# Estimates from a network trained on simulations for real and hypothetical materials

ML-r2SCAN+rVV10 gives LaYSiS5 (Fmmm) an electron effective mass of 0.85 m_e.